Q: What does ML-r2SCAN meta-GGA give for InS (#139)?
A: The average electron effective mass is 0.270 m_0.

Task: estimate the ML-r²SCAN+U+rVV10 result for Ag2CoI4 (#121).
Answer: average electron effective mass 10.9 m_0